Approximate values: calculated results with some random noise added.

Within the approximate r²SCAN approximation, the E_b for C_{B}^{•} + V_{N}^{•} ⇌ (C_{B}–V_{N})^{••} (positive if bound) for the V_{N}–C_{B} pair in hexagonal BN (remark: C_B–v_N can rearrange into a lower defect) takes the value -1.0 eV.
With the approximate r²SCAN functional, the E_b for Ga_{Si}^{×} + Ga_{Si}^{×} ⇌ (Ga_{Si}–Ga_{Si})^{×} (positive if bound) for Ga on Si's site next to Ga on Si's site in α-quartz SiO2 (P3221) works out to 0.32 eV.
The table lists the approximate HSE E_b for Ga_{Zr}′ + Sc_{Zr}′ ⇌ (Ga_{Zr}–Sc_{Zr})′′ (positive if bound) for the Sc_{Zr}–Ga_{Zr} pair in baddeleyite (ZrO2) as about -0.36 eV.
When the V_{O}–Y_{Zr} pair in ZrSiO4 (I4_1/amd, no. 141) is treated with approximate HSE, the E_b for E_F at midgap (positive if bound) is about 1.3 eV.
Result for C on O's site next to F on O's site in monoclinic HfO2 (P21/c), approximate HSE level, E_b for C_{O}′′ + F_{O}^{•} ⇌ (C_{O}–F_{O})′ (positive if bound): about 0.76 eV.
Density functional theory with approximate PBE0 puts the E_b for Hf_{Al}^{×} + V_{N}′′ ⇌ (Hf_{Al}–V_{N})′′ (positive if bound) for the V_{N}–Hf_{Al} pair in AlN at about 3.43 eV.
Going by approximate HSE, the E_b for E_F at midgap (positive if bound) for B on Ga's site next to interstitial Li in wurtzite GaN (P63mc) should be about 0.3 eV.
Entry for the Sc_{Si}–Be_{Si} pair in 4H-SiC (remark: Be_Si–Sc_Si can rearrange into a lower defect): approximate HSE E_b for Be_{Si}^{×} + Sc_{Si}^{×} ⇌ (Be_{Si}–Sc_{Si})^{×} (positive if bound) = about 0.8 eV.
Within approximate r²SCAN, the E_b for Mg_{Si}^{×} + N_{O}^{×} ⇌ (Mg_{Si}–N_{O})^{×} (positive if bound) for the N_{O}–Mg_{Si} pair in alpha-quartz SiO2 (P3_221, no. 154) (remark: Mg_Si–N_O can rearrange into a lower defect; the host may rearrange around Mg_Si(0)) comes to 2.31 eV.
For the O_{i}–Si_{Y} pair in cubic Y2O3 (Ia-3, no. 206), the E_b for Si_{Y}′ + O_{i}′′ ⇌ (Si_{Y}–O_{i})′′′ (positive if bound) at the approximate r²SCAN level of theory is -0.08 eV.
The approximate HSE number for the E_b for E_F at the CBM (positive if bound) of S on O's site next to Sr on Hf's site in monoclinic HfO2 (P21/c) is 0.15 eV.
The E_b for Sn_{Ge}^{×} + H_{i}′ ⇌ (Sn_{Ge}–H_{i})′ (positive if bound) that approximate r²SCAN assigns to the H_{i}–Sn_{Ge} pair in Ge is -0.15 eV.
Applied to the Ge_{Al}–Ca_{Al} pair in AlN, approximate r²SCAN gives the E_b for Ca_{Al}′ + Ge_{Al}′ ⇌ (Ca_{Al}–Ge_{Al})′′ (positive if bound) as -0.2 eV.
Going by approximate r²SCAN, the E_b for O_{C}^{×} + V_{Si}′ ⇌ (O_{C}–V_{Si})′ (positive if bound) for O on C's site next to a vacancy of Si in 4H-SiC (P63mc) (remark: v_Si can rearrange into a lower defect) should be 4.70 eV.
Method: approximate PBE0; property: E_b for Si_{B}^{•} + V_{B}′ ⇌ (Si_{B}–V_{B})^{×} (positive if bound); structure: the V_{B}–Si_{B} pair in c-BN; value: about 1.59 eV.
